Estimates from a network trained on simulations for real and hypothetical materials.

When Rb2KSbS4 (112) (I-42m, tetragonal) (from the bulk band edges) is calculated with ML-hybrid DFT (HSE06), the VBM depth below vacuum is 5.53 eV.

We ran ML-r2SCAN with HSE06 band edges on the V_Tc defect in PtTcO4 (I41md, tetragonal) (under the most favorable growth conditions for the defect) (remark: further charges may be stable) and found that its defect formation energy at mid-gap is 4.02 eV.

When PbRbSe2 (P-6m2, hexagonal) is calculated with ML-DFT (r2SCAN), the shear modulus G is 10.4 GPa.

When Rb4Ca3H10 (I4/mmm, tetragonal) is calculated with ML-DFT (r2SCAN), the effective mass (holes) is 2.80 mₑ.

We ran ML-r2SCAN+rVV10 on AuGe2AsSe6 (C2/c, monoclinic) and found that its effective mass (holes) is 1.01 mₑ.

We ran ML-r2SCAN+U on KYCoTaO6 (010) (Cm, monoclinic) and found that its VBM depth below vacuum is 5.41 eV.

We ran ML-r2SCAN, quasi-harmonic to first order on MgZn3Cu2Si2Sn3Pd6 (I-43m) and found that its r²SCAN orientation-averaged coefficient of linear thermal expansion at 300 K is 14.6 10⁻⁶/K.

We ran ML-DFT (r2SCAN) on TaLaB (100) (Pnma, orthorhombic) and found that its electron work function is 2.64 eV.

We ran ML-DFT (r2SCAN) on the V_Pt⁰ defect in NiPtAl2 (Fm-3m, cubic) (μ_Pt at the Pt-rich limit) and found that its defect formation enthalpy ΔHf is 1.84 eV.

When F-43m CuI(100) on a F-43m SiGe(110) substrate is calculated with ML-r2SCAN+rVV10 with HSE06 band edges, the barrier height for holes going from CuI to SiGe is -0.44 eV.

We ran ML-r2SCAN+U on CoFe2TcO6 (R3, rhombohedral) and found that its shear modulus G is 75 GPa.

When BaSi2O5 (I4/mmm) is calculated with ML-DFT (r2SCAN), the εs is 10.1.

We ran ML-r2SCAN+rVV10 with HSE06 band edges on Pm-3m CoAl(110) on P4/nmm SnO(001) (remark: this method failed a lab check) and found that its ΦBn is -0.18 eV.

We ran ML-hybrid DFT (HSE06) on KNaLi2Hg2Se2S2 (P-1) and found that its electronic part of the relative permittivity (εel) is 5.01.

We ran ML-r2SCAN with HSE06's shift on a-Al16Nb8.9Hf6.5Ta2.7O65.9 (remark: a learned potential made the glass; this method failed a lab check) and found that its predicted Tauc bandgap Eg is 4.43 eV.

When Cs2Cu3TiF12 (R-3m, rhombohedral) is calculated with ML-DFT (r2SCAN), the bulk elastic modulus is 42.1 GPa.

When the Se_i defect in ordered ZnSe0.875S0.125 (F-43m, cubic) is calculated with ML-hybrid DFT (HSE06) (remark: further charges may be stable), the (0/1+) CTL above the VBM is 0.38 eV.

When Sr3B2Ru5Au4F3 (P21/m, monoclinic) is calculated with ML-DFT (r2SCAN), the formation energy per atom is -1.12 eV atom⁻¹.

We ran ML-r2SCAN+rVV10 with HSE06 band edges on a film of AgMg(110) on scheelite-structured PbWO4(101) and found that its ΦBn is 1.18 eV.

We ran ML-r2SCAN, with HSE06's ε∞ on Ba3Tl2Se2O10 (P-31c, trigonal) and found that its εs is 20.5.

When two-layer SnP2S6 is calculated with ML-r2SCAN+rVV10 (remark: this method failed a lab check), the reversible work of separation per unit interface area is 0.245 J/m^2.

When a film of I-4 Cu2ZnGeTe4(001) on Fm-3m LaN(100) is calculated with ML-r2SCAN+rVV10 (remark: this method failed a lab check), the work of separation (WoS) is 1.32 J/m^2.

When amorphous Si30Cu70 is calculated with ML-r2SCAN+rVV10 (remark: a learned potential made the glass), the modulus of elasticity in tension is 105 GPa.

When Fm-3m BaS(100) on a R-3m Ba2PCl(10-14) substrate is calculated with ML-r2SCAN+rVV10 with HSE06 band edges, the barrier height for holes going from BaS to Ba2PCl is -1.40 eV.

When SrSbI (C2/m, monoclinic) is calculated with ML-hybrid DFT (HSE06), the predicted energy gap is 0.44 eV.

We ran ML-DFT (r2SCAN) on Na2PtAl3Zn6 (R-3m, rhombohedral) and found that its predicted energy gap is 0.00 eV.

We ran ML-DFT (r2SCAN) on RbLaTiO4 (P4/nmm, tetragonal) and found that its εs is 23.6.

When two-layer HfTaSe4 is calculated with ML-r2SCAN+rVV10 (remark: this method failed a lab check), the reversible work of separation per unit interface area is 0.331 J/m^2.

When Pb2O2S (C2, monoclinic) is calculated with ML-DFT (r2SCAN), the formation energy per atom is -0.96 eV atom⁻¹.

When I-4 ZnIn2Se4(100) on a P63mc ZnO(10-10) substrate is calculated with ML-r2SCAN+rVV10 with HSE06 band edges, the barrier height for holes going from ZnIn2Se4 to ZnO is 0.41 eV.

When amorphous In80H20 oxide is calculated with ML-DFT (r2SCAN) (remark: a learned potential made the glass), the static dielectric constant ε0 is 15.2.

We ran ML-hybrid DFT (HSE06) on AgZn3InS5 (I4cm, tetragonal) and found that its predicted energy gap is 2.11 eV.